These calculated values have been blurred a little, so none is exact

According to approximate HSE06, a complex of beryllium in place of one gallium atom and cadmium in place of one gallium atom in hexagonal GaN (remark: the host may rearrange around Be_Ga–Cd_Ga(+1)) has a pair binding energy for a Fermi level at the valence band's top of 0.8 eV.
According to approximate HSE06, the Ti-on-Ga substitution in the first coordination shell of the Ca_Ga substitutional defect in beta-Ga2O3 [C2/m] has a +1/0 thermodynamic level (from VBM) of 0.86 eV.
According to approximate HSE06, a vacancy left by a missing C atom with one P atom in place of a host Si atom as its nearest neighbour in 4H-SiC has a binding energy (positive if they attract) (P_Si(+1) + v_C(+2) → P_Si–v_C(+3)) of -1.12 eV.
At the approximate HSE06 level, the C-on-O substitution as a nearest neighbour of La at a site normally held by Al in corundum (Al2O3) (remark: the host may rearrange around C_O–La_Al(+2)) shows an energy gain upon C_O(+2) + La_Al(0) → C_O–La_Al(+2) of 2.35 eV.
According to approximate HSE06, a complex of one N atom in place of a host O atom and one Si atom in place of a host Zr atom at nearest-neighbour separation in monoclinic ZrO2 [P21/c] has a +3/+2 charge-state transition energy above the VBM of 2.57 eV.
According to approximate HSE06, Ti substituting for Hf with the O vacancy as its nearest neighbour in monoclinic HfO2 has a +2/+1 level relative to the VBM of 2.82 eV.
According to approximate HSE06, substitutional germanium on the silicon sublattice next to interstitial lithium in alpha-quartz SiO2 [P3221] (remark: the host may rearrange around Li_i(-1)) has a fixed-charge binding energy for Ge_Si(0) + Li_i(-1) → Ge_Si–Li_i(-1) of 2.74 eV.